Estimates, from a fitted model

# ML-estimated highest phonon frequency [wavenumbers]; ML-estimated indentation hardness [HV]
ZrSiS4 [Cmc21] is 586, 360
Hg0.93Be0.07Te [F-43m] is 275, 50